Estimates, from a fitted model

Hint: TiSb2IrRh2 (F-43m) has an ML-estimated Poisson's ratio of 0.41.